Machine-learning estimates, not calculations

cuprite (red copper oxide), nickel–vacancy defect pair (Ni_i–V_Cu)
functional: estimated DFT-HSE06
remark: shallow levels aren't counted
transition level above valence band (0/-1): 1.84 eV

rhombohedral LaAlO3 (R-3c), Na on Al's site next to Si on La's site
functional: estimated DFT-HSE06
remark: shallow levels aren't counted
transition level above valence band (+1/-1): 1.04 eV